ML estimates for real and hypothetical materials (not calculations):

According to ML-PBEsol, Ru₃Al₂Ge (space group P3̄m1) has a shear modulus of 119 GPa.